compound	space group	case	functional	remark	result
Ag2AsS4Tl	I222	S-site N (NS)	ML-HSE	further charges may be stable	(0/-) charge transition level above the VBM 0.16 eV
O12Sr3Ti5	C2/c	-	ML-HSE06, on the structure from r2SCAN+U	-	optical dielectric constant 4.68